## C₈H₈N₆O₃ (space group P-1)
ML-r2SCAN+rVV10 results
electron DOS effective mass: 6.6 mₑ